Output of a DFT surrogate for known or invented materials.

| Crystal | Symmetry | Method | Remark | Result |
|---|---|---|---|---|
| amorphous (HfO₂)₀.₈₀₅(La₂O₃)₀.₀₉₂(Al₂O₃)₀.₀₅₇(TiO₂)₀.₀₄₆ | - | ML-r2SCAN with HSE06's shift | a learned potential made the glass; this method failed a lab check | estimated optical band gap (Tauc) 4.78 eV |
| rutile-type RuO2(100)/cubic BeS(110) | - | ML-r2SCAN+rVV10 | this method failed a lab check | ideal work of separation 1.20 J m-2 |
| SiGe channel with a Hf0.9Sr0.1O1.9 dielectric | - | ML-r2SCAN with hybrid band edges | a learned potential made the glass; this method failed a lab check | conduction-edge offset (Hf0.9Sr0.1O1.9 minus SiGe) 2.13 eV |
| LaCd3PSe3(0001) surface | R3m, #160 | ML-r2SCAN+rVV10 | - | ionization energy 5.82 eV |
| HfO2 with a crystalline PtRu overlayer, with 2 interfacial O atoms per nm² | - | ML-DFT (r2SCAN) | a learned potential made the glass; this method failed a lab check | effective work function (EWF) 5.25 eV |
| crystalline IrRu on amorphous Al2O3 with 2 O/nm² between them | - | ML-DFT (r2SCAN) | a learned potential made the glass; this method failed a lab check | effective work function (EWF) 5.31 eV |
| CaPd4Te2 | P42/mnm, #136 | ML-DFT (r2SCAN) | - | plasma frequency ω_p 3.27 eV |
| 4H-SiC channel with an In0.5La0.5O1.29N0.14 dielectric | - | ML-r2SCAN with hybrid band edges | a learned potential made the glass; this method failed a lab check | conduction-edge offset (In0.5La0.5O1.29N0.14 minus 4H-SiC) -1.26 eV |